Values estimated by a neural network for materials that may not exist.

Calculations on the (111) face of La2FeAlO6 (space group P21/c) with ML-r2SCAN+U yield a valence band maximum below the vacuum level of 5.84 eV.